- cubic CoSi(100)/cubic SrO(100), coincidence cell 2: ML-r2SCAN+rVV10 with HSE06 band edges (remark: this method failed a lab check) electron barrier 1.8 eV
- R-3m Bi(01-12) on I-4 Cu2ZnSnS4(100): ML-r2SCAN+rVV10 with HSE06 band edges (remark: this method failed a lab check) electron barrier 0.5 eV